A fitted model's guesses for known or invented materials (not first-principles results):

formula  space group  functional  ε_ion
calcium triphosphide (CaP3)  P21/c  ML-r²SCAN and r²SCAN+rVV10  5
strontium scandium tungsten oxide (Sr2ScWO6)  R3c  ML-r²SCAN+U and HSE06  26
FLuO3Te  P21/m  ML-r2SCAN  5
AlAs2O7Rb  P-1  ML-r2SCAN  5
intermetallic Zr2Ir2InBi  I-42d  ML-r2SCAN  8
strontium zinc hafnium sulfide (Sr2ZnHfS5)  I41/a  ML-r2SCAN  17
AlInIr2O10Si  R32  ML-r2SCAN  11
Ge3KLi3Na2O9  P-1  ML-r2SCAN  5